Estimated by a model fitted to DFT

monoclinic HfO2 in P2_1/c, N_O-B_Hf associate | surrogate HSE06 | binding energy for neutral defects (> 0 is attractive): 2.45 eV